# Properties predicted by machine learning for known or invented materials (not first-principles results)

BaZnSi4 (space group C2/m) was studied in ML-DFT-r2SCAN, where its estimated band gap equals 0.0 eV.

Within ML-r2SCAN+U, RbMgCrCl6 (space group P312) is found to have an estimated band gap of 3.0 eV.